Estimates for ideal, clean interfaces

ML-predicted r2SCAN+rVV10 run on I4/mmm Gd₂BiO₂(101)/P4/mmm NbRu(101) finished: work of separation (WoS) = 2.4 J m-2
ML-predicted r2SCAN+rVV10 run on Pnma SrZrO3(010) on Cmme Pb2OClF(010) finished: work of separation (WoS) = 0.5 J m-2